Predictions of a model fitted to DFT for real and hypothetical materials:

At the ML-DFT-r2SCAN level, MnFeSc2O6 [P31m] shows a hole mass parallel to the c-axis of 8 m₀.